Machine-learning estimates:

crystal  space group  case  functional  ionization potential [eV]
monoclinic Sc2Sb2Se5S(001) surface  P2/m, No. 10  from the bulk band edges  ML-HSE06  5.66
orthorhombic Cs3Ba2Ca2As5(100) surface  Pmc21, No. 26  from the bulk band edges  ML-HSE06  2.02
triclinic CsYV4Ni9O19(10-1) surface  P-1, No. 2  from the bulk band edges  ML-HSE06  4.70
rhombohedral Ba2AsF(01-12) surface  R-3m, No. 166  from the bulk band edges  ML-HSE06  2.79
Cu3POSe3  Cm  (010) surface, from the bulk band edges  ML-r2SCAN+U  5.25
stannite Ag2ZnSnS4(110) surface  -  from the bulk band edges  ML-r²SCAN  6.05
orthorhombic Ir2S3(100) surface  Pbcn, No. 60  from the bulk band edges  ML-r²SCAN  5.31
YGaMoO6  Pc  (001) surface, from the bulk band edges  ML-HSE06  8.44
orthorhombic Ca2ScAlS5(110) surface  Cmc21, No. 36  from the bulk band edges  ML-HSE06  6.61
monoclinic Ba3Tl(BO3)3(010) surface  Cm, No. 8  from the bulk band edges  ML-HSE06  5.93
monoclinic Bi3YO6(100) surface  P21/m, No. 11  from the bulk band edges  ML-r2SCAN+rVV10  4.80
Rb3In3AsSeBr10  C2  (201) surface, from the bulk band edges  ML-r2SCAN+rVV10  5.90
rhombohedral CH(0001) surface  R-3m, No. 166  from the bulk band edges  ML-r²SCAN  5.10
monoclinic BiGaGeS4(210) surface  P21, No. 4  from the bulk band edges  ML-r2SCAN+rVV10  6.02
hexagonal BiInS3(10-12) surface  P63/mmc, No. 194  from the bulk band edges  ML-r2SCAN+U  6.30
K2LiInN2  Pbam  (100) surface, from the bulk band edges  ML-HSE06  2.41
Na2Ba2NiH6  Pnma  (101) surface, from the bulk band edges  ML-r²SCAN  2.37
rhombohedral Pb2CoMnO6(0001) surface  R3, No. 146  from the bulk band edges  ML-r2SCAN+U  4.64
orthorhombic Bi3GaSe6(110) surface  Cmc21, No. 36  from the bulk band edges  ML-r2SCAN+rVV10  5.72
NH4AsO2  P21/c  (10-1) surface, from the bulk band edges  ML-HSE06  5.74
triclinic Pd3(PO4)2(01-1) surface  P-1, No. 2  from the bulk band edges  ML-HSE06  7.65
wurtzite-derived Zn3MoN4(010) surface  -  from the bulk band edges  ML-r²SCAN  5.69
monoclinic CaSn2O5(010) surface  C2/m, No. 12  from the bulk band edges  ML-HSE06  7.61
monoclinic Zn2V2O7(010) surface  C2/m, No. 12  from the bulk band edges  ML-HSE06  8.18